Estimates for ideal, clean interfaces

Task: estimate the surrogate r²SCAN+rVV10 result for P63/mmc Zr(10-11) on R-3 CaSnO3(01-12) (remark: this method failed a lab check: work of separation).
Answer: ideal work of separation (W_sep) 3.14 J m-2

Q: What does surrogate r²SCAN+rVV10 give for Fd-3m ScNi2(110) on Pm-3m ThTe(100)?
A: The ideal work of separation (W_sep) is 3.89 J m-2.

Task: estimate the surrogate r²SCAN+rVV10 result for a film of Ti2GaN(0001) (P63/mmc) on TaNi2(110) (I4/mmm).
Answer: ideal work of separation (W_sep) 5.02 J m-2

Task: estimate the surrogate r²SCAN+rVV10 result for a film of SrTiO3(100) (Pm-3m) on CdSe(100) (F-43m).
Answer: ideal work of separation (W_sep) 0.74 J m-2

Task: estimate the surrogate r²SCAN+rVV10 result for a film of YPo(100) (Fm-3m) on ZrN(100) (Fm-3m).
Answer: ideal work of separation (W_sep) 1.19 J m-2

Q: What does surrogate r²SCAN+rVV10 give for a film of Ca4Sb2O(001) (I4/mmm) on GaN(100) (F-43m)?
A: The ideal work of separation (W_sep) is 2.78 J m-2.

Q: What does surrogate r²SCAN+rVV10 give for a film of Pt2Si(100) (I4/mmm) on Tc(0001) (P63/mmc)?
A: The ideal work of separation (W_sep) is 4.11 J m-2.

Q: What does surrogate r²SCAN+rVV10 give for a film of CuAl(001) (C2/m) on SrN6(011) (Fddd) (remark: this method failed a lab check: work of separation)?
A: The ideal work of separation (W_sep) is 0.66 J m-2.

Q: What does surrogate r²SCAN+rVV10 give for a film of YSi2(103) (I41/amd) on Zr3O(0001) (R-3c)?
A: The ideal work of separation (W_sep) is 3.21 J m-2.

Q: What does surrogate r²SCAN+rVV10 give for a film of Ti(0001) (P63/mmc) on Sr2SnS4(100) (Ama2) (remark: this method failed a lab check: work of separation)?
A: The ideal work of separation (W_sep) is 2.35 J m-2.

Task: estimate the surrogate r²SCAN+rVV10 result for a film of Nb3Te(100) (Pm-3n) on CaO(100) (Fm-3m) (remark: this method failed a lab check: work of separation).
Answer: ideal work of separation (W_sep) 1.22 J m-2

Task: estimate the surrogate r²SCAN+rVV10 result for Ag(111) on top of AlF3(11−20) (rhombohedral trifluoride type) (remark: this method failed a lab check: a work of adhesion's change between two substrates).
Answer: separation work 0.28 J m-2

Q: What does surrogate r²SCAN+rVV10 give for Fd-3m LaRh2(111) on Pnma Co2Si(001)?
A: The ideal work of separation (W_sep) is 3.13 J m-2.

Task: estimate the surrogate r²SCAN+rVV10 result for a film of MgH2(100) (P42/mnm) on RbN3(112) (I4/mcm).
Answer: ideal work of separation (W_sep) 0.4 J m-2

Q: What does surrogate r²SCAN+rVV10 give for a film of Ti2AlN(0001) (P63/mmc) on YPt3(111) (Pm-3m)?
A: The ideal work of separation (W_sep) is 5.31 J m-2.

Q: What does surrogate r²SCAN+rVV10 give for Fm-3m Al(110) on P4/nmm BiOI(001) (remark: this method failed a lab check: work of separation)?
A: The ideal work of separation (W_sep) is 0.34 J m-2.

Q: What does surrogate r²SCAN+rVV10 give for Sc(0001) on top of BaO(110) (rock salt type) (remark: this method failed a lab check: a work of adhesion's change between two substrates)?
A: The separation work is 2.13 J m-2.

Q: What does surrogate r²SCAN+rVV10 give for a film of Ru(0001) (P63/mmc) on CoPt(001) (P4/mmm)?
A: The ideal work of separation (W_sep) is 4.91 J m-2.

Q: What does surrogate r²SCAN+rVV10 give for Pm-3m ThRh3(110) on P63/m Nb3S4(10-10)?
A: The ideal work of separation (W_sep) is 2.7 J m-2.

Q: What does surrogate r²SCAN+rVV10 give for a film of BaNb7O9(001) (P4/mmm) on Pt(100) (Fm-3m)?
A: The ideal work of separation (W_sep) is 2.26 J m-2.

Task: estimate the surrogate r²SCAN+rVV10 result for a film of ZrRu(111) (Pm-3m) on TiSi2(001) (Fddd).
Answer: ideal work of separation (W_sep) 4.56 J m-2

Q: What does surrogate r²SCAN+rVV10 give for a film of NdB6(111) (Pm-3m) on MgAl2O4(111) (Fd-3m) (remark: this method failed a lab check: work of separation)?
A: The ideal work of separation (W_sep) is 2.16 J m-2.

Task: estimate the surrogate r²SCAN+rVV10 result for a film of Ba2ZnBi2(010) (Ibam) on Ca2PI(0001) (R-3m).
Answer: ideal work of separation (W_sep) 0.27 J m-2

Task: estimate the surrogate r²SCAN+rVV10 result for a film of Zr2Se(010) (Pnnm) on Nd(0001) (P63/mmc).
Answer: ideal work of separation (W_sep) 2.34 J m-2

Task: estimate the surrogate r²SCAN+rVV10 result for a film of SnO2(110) (P42/mnm) on Ca2GeO4(101) (Pnma).
Answer: ideal work of separation (W_sep) 1.37 J m-2

Q: What does surrogate r²SCAN+rVV10 give for a film of NbSb2(20-1) (C2/m) on ZrSi2(010) (Cmcm)?
A: The ideal work of separation (W_sep) is 2.49 J m-2.

Q: What does surrogate r²SCAN+rVV10 give for a film of NbTe2(10-1) (C2/m) on ZrSiS(001) (P4/nmm)?
A: The ideal work of separation (W_sep) is 0.37 J m-2.

Q: What does surrogate r²SCAN+rVV10 give for a film of Hf3AlN(001) (Cmcm) on GeTe(11-20) (R3m) (remark: this method failed a lab check: work of separation)?
A: The ideal work of separation (W_sep) is 2.14 J m-2.

Task: estimate the surrogate r²SCAN+rVV10 result for a film of Ti2AlC(0001) (P63/mmc) on Tl(10-11) (P63/mmc).
Answer: ideal work of separation (W_sep) 2.41 J m-2

Q: What does surrogate r²SCAN+rVV10 give for a film of CrB4(001) (Pnnm) on Ni2B(211) (I4/mcm)?
A: The ideal work of separation (W_sep) is 4.26 J m-2.

Task: estimate the surrogate r²SCAN+rVV10 result for a film of V2B3(010) (Cmcm) on CdTe(100) (F-43m) (remark: this method failed a lab check: work of separation).
Answer: ideal work of separation (W_sep) 1.97 J m-2

Task: estimate the surrogate r²SCAN+rVV10 result for Pbcn AlTaO4(010) on F-43m AlSb(110).
Answer: ideal work of separation (W_sep) 0.47 J m-2